Surrogate-model predictions

We ran ML-predicted r2SCAN+rVV10 on Nb(110) on Mo2B(101) (CuAl2 structure) (remark: this method has passed no lab check, and failed one on pairs that react) and found that its work of separation is 4.96 J/m².

When MgTi2O5(110) [Cmcm] covered by Ir3Si(001) [I4/mcm] is calculated with ML-predicted r2SCAN+rVV10 (remark: this method failed a lab check: work of separation), the work of separation is 1.5 J/m².